Task: estimate the ML model of a dielectric-dependent hybrid+SOC result for the interface of β-(AlxIn1−x)2O3 (x = 0.125) with β-Al1.5In0.25Ga0.25O3, coherently strained to (010)-oriented β-Al0.5Ga1.5O3 (remark: this method failed a lab check).
Answer: conduction-band offset (β-Al1.5In0.25Ga0.25O3 minus β-Al0.25In1.75O3) 2.05 eV

Task: estimate the ML-r2SCAN+rVV10 with HSE06 band edges result for a Cu(100) contact on NdSF(001) (remark: this method failed a lab check; 4f levels left out).
Answer: n-type Schottky barrier -0.20 eV

Q: What does ML-DFT-r2SCAN give for Cs2Pd3(P2O7)2 in Cmc21?
A: The CBM effective mass is 8.2 m_e.

Task: estimate the ML-DFT-r2SCAN result for mercury in ruthenium at 400 K.
Answer: free energy of solute segregation to grain boundaries -0.92 eV

Task: estimate the ML-r2SCAN with HSE06's shift result for non-crystalline Y23Te70Se7 (at.%) (remark: a learned potential made the glass; this method failed a lab check).
Answer: estimated Tauc band gap 1.00 eV

Q: What does ML-DD-RSH-CAM give for S vacancy in Cu2MgSiTe3S in Cm (remark: further charges may be stable)?
A: The (0/-) defect level above the top of the valence band is 1.53 eV.

Q: What does an ML model of a dielectric-dependent hybrid+SOC give for the interface of β-(InxGa1−x)2O3 (x = 0.125) with β-AlInxGa1−xO3 (x = 0.5), coherently strained to (001)-oriented β-Al1.25In0.5Ga0.25O3 (remark: this method failed a lab check)?
A: The conduction-band offset (β-AlIn0.5Ga0.5O3 minus β-In0.25Ga1.75O3) is 0.29 eV.

Task: estimate the ML-DFT-r2SCAN result for non-crystalline Sc2O3–La2O3–B2O3 (74 mol% Sc2O3, 14 mol% La2O3, 12 mol% B2O3) (remark: a learned potential made the glass).
Answer: static relative permittivity 19.5

Task: estimate the ML-r2SCAN+rVV10 result for the (11-1) surface of Ca2PbSnS4 in C2/c.
Answer: specific surface energy 0.50 J/m²

Task: estimate the ML-r2SCAN with HSE06's shift result for amorphous Ga31In29S40 (remark: a learned potential made the glass; this method failed a lab check).
Answer: estimated Tauc band gap 0.93 eV

Task: estimate the ML-r2SCAN+rVV10 result for non-crystalline Si22Sb24Se54 (at.%) (remark: a learned potential made the glass).
Answer: volumetric mass density 4.16 g/cc

Q: What does ML-r2SCAN+rVV10 give for non-crystalline B2O3–SiO2–SnO2 (42.9 mol% B2O3, 35.7 mol% SiO2, 21.4 mol% SnO2) (remark: a learned potential made the glass)?
A: The formation energy per atom is -2.48 eV/atom.

Q: What does ML-r2SCAN with HSE06 band edges give for H-terminated diamond(001) covered by WIr (remark: this method failed a lab check)?
A: The n-type Schottky barrier is 4.83 eV.

Q: What does ML-DFT-r2SCAN give for C4H5N3S in P-1?
A: The isotropic average of the lattice thermal conductivity tensor at 300 K without isotopic disorder (phonon Boltzmann equation, r2SCAN meta-GGA) is 1.74 W/(m K).

Task: estimate the ML-r2SCAN+rVV10 result for the As(01-12)/ML ZrSe3 junction.
Answer: unrelaxed work of separation W_sep 0.42 J/m²

Q: What does ML-RPBE give for ThCo2Sn2(112) surface in P4/nmm?
A: The hydrogen adsorption energy calculated with the RPBE functional is -0.61 eV.

Task: estimate the ML-DFT-r2SCAN result for BaLa2Y2O11 in C2/m.
Answer: isotropic average of the lattice thermal conductivity tensor at 300 K without isotopic disorder (phonon Boltzmann equation, r2SCAN meta-GGA) 3.7 W/(m K)

Q: What does ML-r2SCAN+rVV10 with HSE06 band edges give for cubic CdS(110) with an YInO3(10-10) overlayer?
A: The valence-band offset (YInO3 minus CdS) is -0.91 eV.

Q: What does ML-r2SCAN with HSE06 band edges give for a sulfur-on-nitrogen substitution in MgGa2GeN4 in I-42m (remark: further charges may be stable)?
A: The (+/0) defect level above the top of the valence band is 3.41 eV.

Q: What does ML-DFT-HSE06 give for InP(110) surface in F-43m (from the bulk band edges)?
A: The IP is 5.57 eV.

Task: estimate the ML-r2SCAN+U result for CuTcO3 in R-3.
Answer: average linear thermal expansion coefficient at 300 K 8.2 10⁻⁶/K

Task: estimate the ML-DFT-PBEsol result for Ti4Mo3Cu(012) surface in Pmmm.
Answer: specific surface energy 2.51 J/m²

Task: estimate the ML-DFT-r2SCAN result for an amorphous SiO2/HfO2 stack with a layer of vanadium oxide at a cation areal density of 3.6×10¹⁴ cm⁻² (remark: a learned potential made the glass; this method failed a lab check; the HfO2 is largely crystalline).
Answer: gate threshold voltage shift -0.233 V

Q: What does ML-DFT-r2SCAN give for a-Fe80Co5Mo5B10 (at.%) (remark: a learned potential made the glass)?
A: The volumetric mass density is 7.75 g/cc.

Task: estimate the ML-HSE06, on the structure from r2SCAN result for ZrCuPbO5 in P21.
Answer: high-frequency dielectric constant (HSE06) 5.08

Task: estimate the ML-DFT-r2SCAN result for non-crystalline La2O3–Nb2O5–Ta2O5 (54 mol% La2O3, 25 mol% Nb2O5, 21 mol% Ta2O5) (remark: a learned potential made the glass).
Answer: static relative permittivity 22.3

Q: What does ML-r2SCAN+rVV10 give for RhSbSe4 in C2/m?
A: The bulk modulus B is 42.4 GPa.

Task: estimate the ML-r2SCAN+rVV10 with HSE06 band edges result for Ca2GeO4(101) with a SrN2O6(110) overlayer, fit 2.
Answer: valence-band offset (SrN2O6 minus Ca2GeO4) -1.70 eV

Task: estimate the ML-r2SCAN+rVV10 result for Ti2GaC(0001) grown on V3Si(100) (remark: this method failed a lab check).
Answer: ideal work of separation (W_sep) 4.37 J/m²

Q: What does an ML model of a dielectric-dependent hybrid+SOC give for the interface of BaxSr1−xHfO3 (x = 0.5) with SrZrxHf1−xO3 (x = 0.25), coherently strained to (001)-oriented LaSc0.75In0.25O3 (remark: this method failed a lab check)?
A: The valence-band offset (Ba0.5Sr0.5HfO3 minus SrZr0.25Hf0.75O3) is 0.05 eV.

Task: estimate the ML-r2SCAN, quasi-harmonic to first order result for Ca4AuSb3 in Cc.
Answer: mean linear thermal expansion coefficient at 300 K from r2SCAN 16.1 10⁻⁶/K

Q: What does ML-DFT-r2SCAN give for Ca2TiPt4Si3 in P-4m2?
A: The rigidity modulus is 39.9 GPa.